ML estimates for possibly hypothetical materials (not calculations):

[ML-r²SCAN] Hf3Ti6SnN4 (space group Amm2, No. 38): energy of formation = -1.3 eV per atom
[ML-r2SCAN+rVV10] Na5AgI6 (space group C2/m, No. 12): energy of formation = -1.3 eV per atom